Estimated by a model fitted to DFT

monoclinic HfO2, Fe_Hf-O_i pair / estimated HSE06 / binding energy of the neutral pair 0.71 eV
monoclinic ZrO2, Cd in place of one Zr atom paired with substitutional Ga on the Zr sublattice / surrogate HSE06 (remark: shallow levels aren't counted) / depth of the +1/0 level below the CBM 4.64 eV
α-quartz GeO2 in P3121, nearest-neighbor pair of a chromium atom at an interstitial site and a sulfur atom occupying an oxygen site / ML-HSE06 / energy gain upon S_O(0) + Cr_i(+1) → S_O–Cr_i(+1) 0.28 eV
Ti in P63/mmc, vacancy-mediated lanthanum diffusion, hcp, on Ti's site, paired with a vacancy of Ti / ML-predicted r2SCAN / migration energy 1 eV